Surrogate-model predictions

1. Mg(10-10) on top of LaRh2(100): ML-predicted r²SCAN+rVV10 work of interfacial separation 2.5 J/m2
2. Pm-3n Mo3Si(100) on P-43m Cu3VSe4(100): ML-predicted r²SCAN+rVV10 (remark: this method failed a lab check: work of separation) work of interfacial separation 1.84 J/m2
3. Y2C3(100) on top of monoclinic Ga2O3(100): ML-predicted r²SCAN+rVV10 (remark: this method failed a lab check: work of separation) work of interfacial separation 1.39 J/m2
4. ZrTe2(0001) on top of Nb5Te4(100): ML-predicted r²SCAN+rVV10 work of interfacial separation 0.19 J/m2
5. PtGe2(110) on top of NbB(010): ML-predicted r²SCAN+rVV10 work of interfacial separation 3.51 J/m2
6. WSi2(101) on top of Nb3Te4(10-10): ML-predicted r²SCAN+rVV10 work of interfacial separation 1.58 J/m2
7. Sr(001) on Ta-terminated TaB2(0001) (aluminium diboride type): ML-predicted r²SCAN+rVV10 (remark: this method has passed no lab check, and failed one on pairs that react) work of separation (WoS) 1.75 J/m2
8. NaF(100) on top of SrCO3(101): ML-predicted r²SCAN+rVV10 work of interfacial separation 0.33 J/m2
9. R-3m PdCoO2(0001) on F-43m Li2AgSb(110): ML-predicted r²SCAN+rVV10 (remark: this method failed a lab check: work of separation) work of interfacial separation 3.07 J/m2
10. Nb4N5(100) on top of HoHg(100): ML-predicted r²SCAN+rVV10 work of interfacial separation 3.52 J/m2
11. Co(0001) on TiSi2(010) (C49 structure): ML-predicted r²SCAN+rVV10 (remark: this method has passed no lab check, and failed one on pairs that react) work of separation (WoS) 4.05 J/m2
12. PtGe2(110) on top of Ge(100): ML-predicted r²SCAN+rVV10 (remark: this method failed a lab check: work of separation) work of interfacial separation 1.72 J/m2